Neural-network predictions for real and hypothetical materials (not calculations).

With ML-r²SCAN+rVV10, we obtain for AtI3 (Cmc21) a conduction-band effective mass of 0.91 mₑ.

Calculations on barium manganese iron oxide (Ba2MnFe2O7) (P42/mnm, no. 136) with ML-r²SCAN+U yield a conduction-band effective mass of 2.18 mₑ.

Calculations on ScAlIn7Ga7Se24 (C2/c, no. 15) with ML-r²SCAN+rVV10 yield a conduction-band effective mass of 0.30 mₑ.

Calculations on Rb4La2Zr2S9 (Amm2) with ML-r²SCAN+rVV10 yield a conduction-band effective mass of 0.74 mₑ.

Calculations on Na2Y2Cu5O9 (P3112) with ML-r²SCAN+U yield a conduction-band effective mass of 2.12 mₑ.

Calculations on Na3FeSc2Ir2O9 (P63/mmc, no. 194) with ML-DFT-r2SCAN yield a conduction-band effective mass of 10.8 mₑ.

With ML-r²SCAN+rVV10, we obtain for C8H16N4S2 (C2/c, no. 15) a conduction-band effective mass of 3.1 mₑ.

Calculations on Mg14CoMnO16 (Pmmm) with ML-r²SCAN+U yield a conduction-band effective mass of 20.6 mₑ.

With ML-r²SCAN+rVV10, we obtain for CdSb6S8I4 (P-1, no. 2) a conduction-band effective mass of 0.55 mₑ.

With ML-DFT-r2SCAN, we obtain for ThTiMo2Pb3O14 (P-1, no. 2) a conduction-band effective mass of 2.61 mₑ.

With ML-DFT-r2SCAN, we obtain for MgCa2O3 (Imm2) a conduction-band effective mass of 0.54 mₑ.

With ML-DFT-r2SCAN, we obtain for lanthanum bismuth selenide (La3BiSe6) (Pnnm, no. 58) a conduction-band effective mass of 0.66 mₑ.

Calculations on cesium chromium sulfide (Cs4CrS4) (F222, no. 22) with ML-r²SCAN+rVV10 yield a conduction-band effective mass of 5.9 mₑ.

Calculations on ordered AuBSe0.5S1.5 (C2, no. 5) with ML-r²SCAN+rVV10 yield a conduction-band effective mass of 0.35 mₑ.

Calculations on SiSn4Ge2O8 (Cmc21, no. 36) with ML-r²SCAN+rVV10 yield a conduction-band effective mass of 0.67 mₑ.

Calculations on MgB2Mo4O15 (C2/c, no. 15) with ML-r²SCAN+U yield a conduction-band effective mass of 6.7 mₑ.